Values estimated by a neural network for known or invented materials:

Calculations on Na2Li4Mg3Sn3Te12 (space group I222, #23) with ML-r2SCAN+rVV10 yield a ΔEf of -0.76 eV atom⁻¹.
With an ML model of the study of a defect (r2SCAN, against HSE06's band edges), we obtain for Mn_Sn in ordered Si0.75Sn0.25O2 (space group Immm, #71) (remark: further charges may be stable) a formation energy of the defect with the Fermi level at mid-gap, under growth conditions that favour it of -0.36 eV.
With ML-r2SCAN+rVV10, we obtain for amorphous (Al2O3)0.491(Li2O)0.396(SiO2)0.113 (remark: a learned potential made the glass) a Young's modulus E of 105 GPa.
With ML-r2SCAN+rVV10, we obtain for platinum iridium nitride (Pt2IrN) (space group Immm, #71) a plasma frequency of 6.00 eV.